At the ML-r2SCAN level, an amorphous SiO₂–HfO₂ dielectric stack incorporating a layer of Nb–Eu–O with cation fractions of 75% Nb and 25% Eu (remark: a learned potential made the glass; this method failed a lab check; the HfO2 is largely crystalline) shows a threshold shift of -0.209 V. According to ML-r2SCAN, an amorphous SiO₂–HfO₂ dielectric stack incorporating a layer of Ga–Ce–O with cation fractions of 50% Ga and 50% Ce (remark: a learned potential made the glass; this method failed a lab check; the HfO2 is largely crystalline) has a threshold shift of -0.281 V.